Source of all values: a machine-learned model estimating the named method's output, not calculations or measurements. Some random noise has been added.

Entry for the Cu_Ge substitutional defect and the Bi-on-Si substitution side by side in SiGe, ordered as zinc blende (the real alloy is random): ML-estimated HSE06 complex binding energy (sum of the two neutral formation energies minus that of the neutral pair) = 1.3 eV.
When interstitial Mo bound to a vacancy with three Zn on neighbouring lattice sites in Si (remark: all defects neutral) is treated with ML-estimated HSE06, the stepwise interstitial binding energy is 2.3 eV.
Going by ML-estimated HSE06, the binding energy (cost of moving the two defects far apart, all species neutral) for one F atom in place of a host Si atom next to substitutional Li on the Si site in SiGe, ordered as zinc blende (the real alloy is random) should be 1.6 eV.
In the case of the Hf interstitial as a nearest neighbour of Br substituting for Ge in germanium, the neutral-pair binding energy (positive when the pair is more stable than its separate neutral parts) from ML-estimated HSE06 is 2.31 eV.
The ML-estimated HSE06 number for the binding energy of the nearest-neighbour configuration of B occupying one Si site and the Se_Ge substitutional defect in SiGe (F-43m) (remark: all defects neutral) is about 1.47 eV.
For the vacancy-centred CAl3V cluster in Ge (Fd-3m) (remark: all defects neutral), the overall binding energy expected from ML-estimated HSE06 is about 1.7 eV.
Method: ML-estimated HSE06; property: interstitial trapping energy (energy before capture minus energy after, neutral charge states throughout); structure: the dopant-decorated vacancy Te3V in silicon after capturing one Ru atom in an interstitial position; value: 1.5 eV.
The value we adopt for the ML-estimated HSE06 defect-pair binding energy of Au on a host lattice site in the first coordination shell of a substitutional Ni atom in Ge (Fd-3m) (remark: all defects neutral) is 0.0 eV.
Question: For Si containing one Ca atom in place of a host Si atom and the Al_i defect as nearest neighbours (remark: all defects neutral), what is the defect-pair binding energy in ML-estimated HSE06? Answer: 3.2 eV.
